Neural-network predictions for real and hypothetical materials (not first-principles results).

At the ML-r²SCAN+rVV10 level, the (11-20) surface of Zr3N2 (space group R-3c) shows a surface energy of 2.6 J/m^2.

At the ML-r²SCAN level, Sc$_2$Rh$_6$B (space group Fm-3m, No. 225) shows a Drude plasma frequency of 5.0 eV.

According to ML-r²SCAN+rVV10, amorphous P34Hf11Te55 (remark: a learned potential made the glass) has a Young modulus of 24 GPa.

According to ML-r²SCAN and r²SCAN+rVV10, ordered K$_2$AgAs$_{0.5}$P$_{0.5}$ (space group Amm2, No. 38) has a clamped-ion dielectric permittivity ε(∞) of 6.1.

According to ML-r²SCAN+rVV10 with HSE06 band edges, mercury replacing dysprosium in RbDyS$_2$ (space group R-3m, No. 166) (at the defect's most favorable μ limit) (remark: further charges may be stable) has a defect formation energy at mid-gap of 1.3 eV.

According to ML-r²SCAN, Ca6AuZn5 (space group Cmmm) has a Drude plasma frequency of 5.2 eV.

At the ML-r²SCAN level, crystalline TiWN$_2$ deposited on a-HfO$_2$, interfacial oxygen 4.5 nm⁻² (remark: a learned potential made the glass) shows a work of adhesion W$_{ad}$ for rigid separation of 4.7 J/m^2.

According to ML-r²SCAN, InRhO$_3$ perovskite has a bulk modulus B$_0$ of 219 GPa.

According to ML-GGA-PBEsol, the (10-10) surface of NbMn2ZrCo2 (space group P3m1) has a work function Φ of 3.9 eV.

At the ML-HSE06, on the structure from r²SCAN level, C$_{13}$H$_{12}$ClN$_3$O$_3$ (space group Cc, No. 9) shows an optical dielectric constant ε$_∞$ calculated with HSE06 of 2.9.

At the ML model of a learned potential level, amorphous Sb17Si6Te77 shows a mass density (ρ) of 5.7 g/cm^3.

According to ML-r²SCAN+rVV10, the (331) surface of As2S5 (space group Fdd2) has an ionization energy of 6.0 eV.

According to ML-r²SCAN+rVV10 with HSE06 band edges, Os(0001) on Y2Si2O7(111) (thortveitite structure) has an n-SBH of 2.7 eV.

At the ML-r²SCAN level, ZnScON (space group Pc, No. 7) shows an ε$_{elec}$ from r2SCAN of 5.4.

At the ML-r²SCAN+U level, YbPuRu4O15 (space group P1) shows an effective hole mass of 8 m₀.

At the ML-r²SCAN level, Mo4Pd5Ga (space group P4/mmm) shows a Drude plasma frequency of 5.2 eV.

At the ML-HSE level, C$_{10}$H$_{21}$NSe$_7$Zn (space group P-1, No. 2) shows a predicted bandgap of 2.8 eV.

At the ML-HSE06 + spin-orbit coupling level, the In$_{0.5625}$Ga$_{0.4375}$P$_{0.9375}$Sb$_{0.0625}$/InAlP (In fraction 0.9375) heterojunction, coherently strained to (001)-oriented AlP$_{0.5}$Sb$_{0.5}$ (remark: this method failed a lab check) shows a barrier height for holes going from In$_{0.5625}$Ga$_{0.4375}$P$_{0.9375}$Sb$_{0.0625}$ to In$_{0.9375}$Al$_{0.0625}$P of 0.2 eV.

According to ML-r²SCAN+rVV10, a neutral Te vacancy in RbYTe2 (space group P63/mmc) (Te-rich) has a defect formation enthalpy ΔH$_f$ of 4.5 eV.

According to ML-GGA-PBEsol, ZrSb (space group C2/c) has a shear modulus of elasticity of 53 GPa.

At the ML-HSE level, Co$_3$F$_8$·2H$_2$O (space group P-1, No. 2) shows a clamped-ion dielectric permittivity ε(∞) of 2.7.

According to ML-r²SCAN, HgZn$_2$Te$_3$ (space group Cc, No. 9) has a direction-averaged phonon thermal conductivity of the isotopically pure crystal at 300 K from the Boltzmann transport equation with r2SCAN of 1.8 W/m-K.

At the ML model of the study of adsorption in HSE06 (starting from r²SCAN's structures) level, a (0001)-oriented surface of GaPt$_2$Sn$_6$ (space group P-3m1, No. 164) shows an energy of adsorption of NH$_3$ from the Heyd–Scuseria–Ernzerhof (HSE06) functional of -0.6 eV.

At the ML-HSE06 + spin-orbit coupling level, the In$_{0.5625}$Ga$_{0.4375}$As$_{0.3125}$Sb$_{0.6875}$/AlSb heterojunction, coherently strained to (001)-oriented InAs (remark: this method failed a lab check) shows a barrier height for electrons going from In$_{0.5625}$Ga$_{0.4375}$As$_{0.3125}$Sb$_{0.6875}$ to AlSb of 0.8 eV.